# Approximate values from a learned model for real and hypothetical materials

We ran ML-DFT-r2SCAN on NaZnSiO3(OH) in P212121 (remark: without LO-TO splitting) and found that its top optical phonon is 3002 cm-1.
We ran ML-r2SCAN+rVV10 on cubic ZnTe(100) covered by tetragonal In(101) (remark: this method failed a lab check) and found that its work of separation is 0.60 J/m².
We ran ML-r2SCAN with HSE06 band edges on a calcium vacancy defect in CaNaAsO₄ in Cmcm, no. 63 (remark: further charges may be stable) and found that its transition level above valence band (0/-1) is 1.38 eV.
We ran ML-DFT-r2SCAN on VGaFe₃Ir₁₁ in P4/mbm, no. 127 and found that its estimated band gap is 0.00 eV.
When monoclinic TaON(100) covered by hexagonal PtSn(101̄1) is calculated with ML-r2SCAN+rVV10 (remark: this method failed a lab check), the work of separation is 1.26 J/m².
When InBi(PO₄)₂ in C2/m, no. 12 is calculated with ML-DFT-r2SCAN, the electronic permittivity by r2SCAN is 3.45.
We ran ML-DFT-r2SCAN on wurtz-stannite Ag₂CdGeS₄ (temperature: 300) and found that its mean lattice thermal conductivity with one isotope of each element at 300 K by the Boltzmann equation in r2SCAN is 0.73 W/(m K).
We ran ML-r2SCAN+U on Ra₂MnF₆ in I4/mmm, no. 139 and found that its bulk modulus is 60 GPa.